Estimates, from a fitted model

For each compound: ML-estimated formation enthalpy [eV per atom]; ML-estimated atomic volume Ω [Å³/atom]; ML-estimated shear modulus [gigapascals]; ML-estimated Debye temperature [kelvin]; ML-estimated thermal conductivity k [W/(m K)]
MoHgS$_4$ -0.39, 23, 13.1, 177, 1.54
YbAs$_3$O$_6$F$_6$ -2.33, 14.1, 22.7, 297, 2.94
Si$_{0.83}$Ge$_{0.17}$ -0.06, 20, 62, 545, 42.3
Cs2RuF6 -2.56, 19.2, 9.4, 174, 1.00
VZr$_2$ -0.04, 20, 23.6, 201, 11.9
Hg$_4$N$_6$O$_{19}$ (space group #143) -0.34, 13.0, 8.4, 173, 1.18
Mn4Si11 (space group P-1) -0.23, 12.8, 122, 737, 8.0
HoFeSe$_3$ -1.22, 22, 28.6, 226, 1.37
S$_2$Se 0.00, 26, 7.3, 164, 2.19
Mn(AlH$_4$)$_2$ -0.06, 9.9, 21.9, 486, 4.14
Cr$_2$MoS$_6$ -0.83, 17.4, 35.8, 334, 15.9
GdRhO$_3$ (space group #62) -2.45, 11.6, 78, 414, 4.64
LuAg3 -0.22, 19.2, 30.2, 210, 63
Cu$_3$Br$_2$O$_2$ -0.68, 17.4, 16.1, 208, 2.93
Mg$_{0.865}$Ca$_{0.135}$Se -1.61, 22, 37.7, 339, 2.20
CeV$_2$C (space group #194) -0.45, 15.3, 58, 342, 14.3
TmBr$_3$ -2.16, 34, 8.9, 139, 1.31
Ge$_3$Au$_4$ 0.02, 18.3, 21.4, 166, 21.0
VInNi$_2$ (space group #225) -0.15, 13.6, 44.8, 260, 11.2
AgFe(SeO4)2 -0.91, 13.5, 24.8, 304, 1.99
Cu$_{0.87}$Ta$_{0.13}$S$_2$ -0.34, 19.2, 21.7, 286, 3.86
Cr3N2 -0.52, 9.3, 149, 676, 14.0
EuGa$_3$Ag$_3$Se$_7$ -0.77, 24, 17.8, 188, 0.58
BaMo2 0.28, 24, 24.1, 180, 12.9